Machine-learning estimates, not calculations

formula; space group; case; method; remark; result
monoclinic HfO2; P21/c; interstitial N next to interstitial vanadium (V, which isn't a vacancy); estimated HSE; shallow levels aren't counted; (2-/3-) triple acceptor level above the valence band 4.95 eV
4H-SiC; -; N on Si's site next to interstitial H; estimated HSE06; shallow levels aren't counted; 0/-1 level, VBM-referenced 2.93 eV